Estimated by a model fitted to DFT

When a complex of a Fe substitutional on Ti and a Ni substitutional on Sr in tetragonal strontium titanium trioxide (I4/mcm, No. 140) is calculated with ML-estimated HSE06 hybrid DFT, the binding energy (positive if they attract) (Fe_Ti(+1) + Ni_Sr(0) → Fe_Ti–Ni_Sr(+1)) is 0.12 eV. When As on N's site next to a vacancy of Al in wurtzite AlN (P63mc) is calculated with ML-HSE06 hybrid DFT (remark: shallow levels aren't counted), the transition level above valence band (+3/+2) is 1.22 eV.